Machine-learning estimates, not calculations

Calculations on Co on Si's site next to interstitial Cl in 4H-SiC (space group P63mc) with ML-hybrid DFT (HSE06) yield a binding energy (positive means attraction) for (Co(Si)-Cl(i))^{-1} from Co(Si)^{-2} + Cl(i)^{+1} of 1.93 eV.
Calculations on S(i) diffusion in zinc-blende AlAs (q=0) with surrogate DFT (r2SCAN) yield a migration barrier of 1.12 eV.
With surrogate hybrid DFT (HSE06), we obtain for a complex of a Zr atom occupying a Zn lattice site and a Mg atom occupying a Zn lattice site in zinc-blende SeZn a binding energy (positive means attraction) for (Mg(Zn)-Zr(Zn))^{0} from Mg(Zn)^{0} + Zr(Zn)^{0} of 0.09 eV.
Calculations on a complex of a substitutional Se dopant and a substitutional Sb dopant in diamond-cubic Ge (space group Fd-3m) with surrogate hybrid DFT (HSE06) yield a binding energy (positive means attraction) for neutral defects of 0.34 eV.
With estimated hybrid DFT (HSE06), we obtain for a complex of a K interstitial defect and a Be atom occupying a Si lattice site in hafnon (HfO4Si) a binding energy (positive means attraction) for (Be(Si)-K(i))^{-1} from Be(Si)^{-2} + K(i)^{+1} of 1.64 eV.
Calculations on a complex of a H interstitial defect and a Li atom occupying a Hf lattice site in ferroelectric orthorhombic HfO2 with ML-predicted hybrid DFT (HSE06) yield a binding energy (positive means attraction) for EF = Ev + Eg/2 of 1.48 eV.
With estimated hybrid DFT (HSE06), we obtain for a complex of a Zn atom occupying an In lattice site and an Y atom occupying an In lattice site in bixbyite In2O3 a binding energy (positive means attraction) for neutral defects of 0.16 eV.
Calculations on N-vacancy-assisted migration of N-site Ca in WC-type NTa with ML-predicted DFT (r2SCAN) yield a migration barrier of 4.26 eV.
Calculations on a complex of a Ni interstitial defect and a Fe interstitial defect in rutile GeO2 (space group P42/mnm) with ML-estimated hybrid DFT (HSE06) (remark: shallow levels aren't counted) yield a (+2/+1) level relative to the valence band maximum of 2.62 eV.
Calculations on a complex of a Ta atom occupying a Zr lattice site and a Ba atom occupying a Zr lattice site in monoclinic O2Zr (space group P21/c) with ML-predicted hybrid DFT (HSE06) yield a binding energy (positive means attraction) for neutral defects of 3.25 eV.
With ML-DFT (r2SCAN), we obtain for W(i) diffusion in zinc-blende AsGa (q=+1) a migration barrier of 1.25 eV.
Calculations on Fe on Al's site next to Mo on Al's site in α-Al2O3 (space group R-3c) with estimated hybrid DFT (HSE06) (remark: shallow levels aren't counted) yield a (+3/+2) level's depth below the conduction band minimum of 6.68 eV.
Calculations on a complex of an I atom occupying an O lattice site and a B atom occupying a Si lattice site in α-quartz O2Si (space group P3221) with estimated hybrid DFT (HSE06) (remark: shallow levels aren't counted) yield a (+2/+1) level relative to the valence band maximum of 0.7 eV.
With estimated hybrid DFT (HSE06), we obtain for a complex of a F interstitial defect and an As atom occupying an O lattice site in GaInO4Zn (space group P2/m) (ordered alloy structure) (remark: shallow levels aren't counted) a (+1/0) level's depth below the conduction band minimum of 1.27 eV.
With ML-hybrid DFT (HSE06), we obtain for Sr on Zr's site next to interstitial Hf in HfZrO4 (space group Pc) (an ordered alloy) a binding energy (positive means attraction) for neutral defects of 7.72 eV.
With surrogate hybrid DFT (HSE06), we obtain for interstitial Mn next to interstitial Ni in diamond cubic Si (space group Fd-3m) a binding energy (positive means attraction) for p-type limit, EF = Ev of 0.22 eV.
With surrogate hybrid DFT (HSE06), we obtain for a complex of a Mo atom occupying a Ga lattice site and an As atom occupying a Ga lattice site in wurtzite GaN (space group P63mc) a binding energy (positive means attraction) for (As(Ga)-Mo(Ga))^{+5} from As(Ga)^{+2} + Mo(Ga)^{+3} of -2.46 eV.
Calculations on a complex of a Cl interstitial defect and a Ti atom occupying a Zn lattice site in zinc-blende SZn (space group F-43m) with ML-predicted hybrid DFT (HSE06) (remark: shallow levels aren't counted) yield a (+2/+1) level's depth below the conduction band minimum of 3.22 eV.
With surrogate hybrid DFT (HSE06), we obtain for a complex of a P atom occupying a N lattice site and an In atom occupying an Al lattice site in wurtzite AlN a binding energy (positive means attraction) for EF = Ev + Eg/2 of -0.05 eV.
With ML-predicted DFT (r2SCAN), we obtain for In-vacancy-assisted migration of In-site K in zinc-blende InP (q=-5) a migration barrier of 2.09 eV.
With surrogate hybrid DFT (HSE06), we obtain for In on W's site next to Mo on W's site in 2H-WSe2 (space group P63/mmc) (remark: shallow levels aren't counted) a (-1/-2) level relative to the valence band maximum of 0.6 eV.
With surrogate hybrid DFT (HSE06), we obtain for a complex of a F interstitial defect and a S atom occupying a Ge lattice site in zinc-blende GeSi (ordered alloy structure) a binding energy (positive means attraction) for (S(Ge)-F(i))^{+1} from S(Ge)^{+2} + F(i)^{-1} of 1.23 eV.
Calculations on a complex of a substitutional In dopant and a substitutional B dopant in cubic diamond (C) with surrogate hybrid DFT (HSE06) yield a binding energy (positive means attraction) for EF = Ev + Eg/2 of -1 eV.
With ML-hybrid DFT (HSE06), we obtain for a complex of a Sc atom occupying a Ga lattice site and a Ca atom occupying a Ga lattice site in monoclinic Ga2O3 a binding energy (positive means attraction) for neutral defects of 0.1 eV.